Estimated by a model fitted to DFT

According to ML-hybrid DFT (HSE06), the calcium–vacancy pair moving on the carbon sublattice in SiC [#216] (3C, doubly negative) has a migration barrier of 4.77 eV. According to ML-estimated DFT (r2SCAN), interstitial lutetium diffusion in HfO2 [#29] (polar orthorhombic, triply positive) has a migration barrier of 2.46 eV. According to ML-predicted hybrid DFT (HSE06), interstitial silicon diffusion in Ge (net charge 0) has a migration barrier of 0.65 eV. At the ML-estimated hybrid DFT (HSE06) level, interstitial indium diffusion in ZrSiO4 [#141] (zircon-type, triply positive) shows a migration barrier of 0.4 eV. According to ML-estimated DFT (r2SCAN), interstitial phosphorus diffusion in Al2O3 [#12] (θ-phase, singly positive) has a migration barrier of 0.63 eV. At the ML-hybrid DFT (HSE06) level, the silicon–vacancy pair moving on the zinc sublattice in ZnSe (doubly negative) shows a migration barrier of 1.75 eV. According to surrogate hybrid DFT (HSE06), interstitial manganese diffusion in TiO2 [#136] (rutile, singly positive) has a migration barrier of 0.96 eV.